Surrogate-model predictions for possibly hypothetical materials (not calculations).

Q: What does ML-HSE06 + SOC give for Zn0.9375Cd0.0625S0.125Te0.875/Cd0.125Mg0.875Te on AlAs(110) (remark: this method failed a lab check)?
A: The VBO (Zn0.9375Cd0.0625S0.125Te0.875 relative to Cd0.125Mg0.875Te) is 0.34 eV.

Q: What does ML-HSE06 + SOC give for the AlxGa1−xN (x = 0.125)/InxAl1−xN (x = 0.125) interface on GaN(10−10) (remark: this method failed a lab check)?
A: The VBO (Al0.125Ga0.875N relative to In0.125Al0.875N) is 0.34 eV.

Q: What does ML-HSE06 + SOC give for the AlxGa1−xP (x = 0.1875)/InxGa1−xAs (x = 0.1875) interface on GaAs(110) (remark: this method failed a lab check)?
A: The VBO (Al0.1875Ga0.8125P relative to In0.1875Ga0.8125As) is -0.55 eV.

Q: What does ML-HSE06 + SOC give for the GaAs1−xSbx (x = 0.8125)/InxGa1−xP (x = 0.375) interface on GaSb(001) (remark: this method failed a lab check)?
A: The VBO (GaAs0.1875Sb0.8125 relative to In0.375Ga0.625P) is 0.50 eV.

Task: estimate the ML-HSE06 + SOC result for the InxGa1−xAs (x = 0.0625)/In0.125Al0.125Ga0.75P interface on GaAs(001) (remark: this method failed a lab check).
Answer: VBO (In0.0625Ga0.9375As relative to In0.125Al0.125Ga0.75P) 0.43 eV

Q: What does ML-HSE06 + SOC give for the Si1−xGex (x = 0.09375)/Si interface on Si(001) (remark: this method failed a lab check)?
A: The VBO (Si0.90625Ge0.09375 relative to Si) is 0.10 eV.

Task: estimate the ML-HSE06 + SOC result for the InxGa1−xN (x = 0.1875)/InxAl1−xN (x = 0.125) interface on In0.0625Al0.9375N(0001) (remark: this method failed a lab check).
Answer: VBO (In0.1875Ga0.8125N relative to In0.125Al0.875N) 0.75 eV

Task: estimate the ML-HSE06 + SOC result for the Al0.875Ga0.125As0.625Sb0.375/GaAs1−xSbx (x = 0.4375) interface on GaAs(001) (remark: this method failed a lab check).
Answer: VBO (Al0.875Ga0.125As0.625Sb0.375 relative to GaAs0.5625Sb0.4375) -0.44 eV

Q: What does ML-HSE06 + SOC give for the InxAl1−xAs (x = 0.1875)/In0.5Al0.375Ga0.125P interface on GaP(001) (remark: this method failed a lab check)?
A: The VBO (In0.1875Al0.8125As relative to In0.5Al0.375Ga0.125P) is 0.36 eV.

Q: What does ML-HSE06 + SOC give for InP/GaAs0.8125P0.1875 on InP(001) (remark: this method failed a lab check)?
A: The VBO (InP relative to GaAs0.8125P0.1875) is -0.57 eV.

Q: What does ML-HSE06 + SOC give for InP/In0.25Ga0.75As on In0.9625Ga0.0375P(001) (remark: this method failed a lab check)?
A: The VBO (InP relative to In0.25Ga0.75As) is -0.51 eV.

Task: estimate the ML-HSE06 + SOC result for In0.3125Al0.6875As/In0.875Ga0.125P on In0.375Ga0.625As(001) (remark: this method failed a lab check).
Answer: VBO (In0.3125Al0.6875As relative to In0.875Ga0.125P) 0.11 eV

Q: What does ML-HSE06 + SOC give for the ZnO/Mg0.1875Cd0.25Zn0.5625O interface on Al0.25Ga0.75N(0001) (remark: this method failed a lab check)?
A: The VBO (ZnO relative to Mg0.1875Cd0.25Zn0.5625O) is 0.11 eV.

Q: What does ML-HSE06 + SOC give for the In0.5Ga0.5As0.9375Sb0.0625/In0.5625Al0.125Ga0.3125As interface on InP(001) (remark: this method failed a lab check)?
A: The VBO (In0.5Ga0.5As0.9375Sb0.0625 relative to In0.5625Al0.125Ga0.3125As) is 0.15 eV.

Q: What does ML-HSE06 + SOC give for the In0.3125Al0.6875As0.125P0.875/GaAs1−xSbx (x = 0.25) interface on InP(110) (remark: this method failed a lab check)?
A: The VBO (In0.3125Al0.6875As0.125P0.875 relative to GaAs0.75Sb0.25) is -0.84 eV.

Q: What does ML-HSE06 + SOC give for the InxAl1−xP (x = 0.75)/AlxGa1−xSb (x = 0.0625) interface on InP(110) (remark: this method failed a lab check)?
A: The VBO (In0.75Al0.25P relative to Al0.0625Ga0.9375Sb) is -1.35 eV.